Calculated results with some random noise added

Calculations on Ba on Hf's site next to F on O's site in monoclinic HfO2 (P21/c) with approximate DFT-HSE06 yield a complex binding energy (positive means attraction) for Ba_Hf^2- + F_O^- -> (Ba_Hf–F_O)^3- of 1.22 eV.